# Machine-learning estimates for known or invented materials (not calculations)

[ML-r2SCAN+rVV10] amorphous 47SiO2·27GeO2·26WO3 (remark: a learned potential made the glass): formation energy E_f = -2.38 eV per atom
[ML-r2SCAN+rVV10] BaHgBi2 (P31m): enthalpy of formation = -0.57 eV per atom
[ML-HSE06 + SOC] In0.5Ga0.5As0.9375Sb0.0625/AlAs0.6875Sb0.3125 on GaSb(001) (remark: this method failed a lab check): ΔE_v (In0.5Ga0.5As0.9375Sb0.0625 relative to AlAs0.6875Sb0.3125) = 0.20 eV
[ML-HSE06 + SOC] In0.25Ga0.75P/In0.375Al0.5625Ga0.0625P on InP(001) (remark: this method failed a lab check): ΔE_v (In0.25Ga0.75P relative to In0.375Al0.5625Ga0.0625P) = 0.36 eV
[ML-DFT-r2SCAN] Nb6NiSi(321) slab (Pm-3): electron work function = 3.81 eV
[ML-HSE06 + SOC] InxGa1−xAs (x = 0.5625)/In0.4375Al0.5625As0.3125P0.1875Sb0.5 heterostructure, pseudomorphic on In0.5625Al0.4375As(110) (remark: this method failed a lab check): ΔE_c (In0.4375Al0.5625As0.3125P0.1875Sb0.5 relative to In0.5625Ga0.4375As) = 0.87 eV
[ML-DFT-r2SCAN] Au4Ca5Rh (P4/mmm): plasma frequency = 5.41 eV
[ML-DFT-HSE06] Cu3KP2Pd3S11(001) slab (P21/m), from the bulk band edges: VBM depth below vacuum = 5.41 eV
[ML-r2SCANh] Ag7HgNb7O24Po (R3): low-frequency dielectric constant = 55.3
[ML-r2SCAN+rVV10] monolayer HfS2 on a PtTe electrode: unrelaxed interfacial cleavage energy = 0.28 J/m^2
[ML-DFT-HSE06] BeSe (P63mc): ε_inf = 5.54
[ML-DFT-r2SCAN] NNb3Rh(130) slab (Cmcm): electron work function = 4.19 eV